Estimated by a model fitted to DFT

Task: estimate the ML-predicted r2SCAN+rVV10 result for a cubic nickel disilicide (111)/hexagonal silicon nitride (0001) stack (remark: this method failed a lab check: work of separation).
Answer: ideal work of separation (W_sep) 2.4 J/m^2

Task: estimate the ML-predicted r2SCAN+rVV10 result for Fm-3m Au(110) on Ima2 Sr2In2O5(100) (remark: this method failed a lab check: work of separation).
Answer: ideal work of separation (W_sep) 1.8 J/m^2

Task: estimate the ML-predicted r2SCAN+rVV10 result for P4/nmm InBi(102) on P3221 SiO2(10-10) (remark: this method failed a lab check: work of separation).
Answer: ideal work of separation (W_sep) 1.6 J/m^2

Task: estimate the ML-predicted r2SCAN+rVV10 result for Pm-3m FeRh(110) on Fm-3m Cu(111).
Answer: ideal work of separation (W_sep) 3.6 J/m^2